junction between sodium niobate and BiSc0.5Lu0.5O3 grown on LaInO3(001)
functional: an ML model of a dielectric-dependent hybrid + spin-orbit coupling
remark: this method failed a lab check
Ev(first layer) - Ev(second layer): -0.4 eV

germanium(001) contacted by V3Ge
functional: ML-DFT-r2SCAN
interfacial energy: 1.1 J/m2

P21/m Pt6Si5(001) on Fm-3m GeTe(100)
functional: ML-r²SCAN+rVV10 with HSE06 band edges
remark: this method failed a lab check
n-type SBH: 0.4 eV

bilayer Re3Se4Cl
functional: ML-r²SCAN+rVV10
remark: this method failed a lab check
reversible work of separation per unit interface area: 0.34 J/m2

a-Hf0.6Sm0.4O1.8 on top of tungsten disulfide monolayer
functional: ML-r²SCAN with hybrid band edges
remark: a learned potential made the glass; this method failed a lab check; 4f levels left out
conduction band offset (CBO, barrier for electrons): 2.6 eV

SnGeTeF8 (P-1)
functional: ML-r²SCAN+U+rVV10
predicted band gap: 2.2 eV

zirconium disulfide monolayer in contact with titanium carbide (100)
functional: ML-r²SCAN+rVV10
unrelaxed work of separation W_sep: 0.6 J/m2

junction between InAsSb (Sb content 50%) and AlAsSb (Sb content 75%) grown on InAs(001)
functional: ML-HSE06 + spin-orbit coupling
remark: this method failed a lab check
Ev(first layer) - Ev(second layer): 0.4 eV

KRbSe6S6 (P2/c)
functional: ML-DFT-HSE06
predicted band gap: 2.2 eV

scottyite (BaCu2Si2O7), T = 300 K
functional: ML-DFT-r2SCAN
κL (isotopically pure): 3.1 W/(m·K)

P21/m TiS3(001) on Fm-3m PbSe(100)
functional: ML-r²SCAN+rVV10
remark: this method failed a lab check
work of separation (WoS): 0.4 J/m2

AgTa on a-ZrO2, with 7 interfacial O atoms per nm²
functional: ML-DFT-r2SCAN
remark: a learned potential made the glass; this method failed a lab check
effective metal work function: 4.4 eV

La4Bi2GeTe (P2/m)
functional: ML-r²SCAN+rVV10
plasma energy ħω_p: 1.3 eV

crystalline Ta3Ti on a-HfO2, with 4.5 interfacial O atoms per nm²
functional: ML-DFT-r2SCAN
remark: a learned potential made the glass; this method failed a lab check
effective metal work function: 3.8 eV

La3Zn2Ni3Au (C2/m)
functional: ML-DFT-r2SCAN
plasma energy ħω_p: 3.2 eV

Cd3Se2S (I-4), at 300 K
functional: ML-DFT-r2SCAN
κL (isotopically pure): 6 W/(m·K)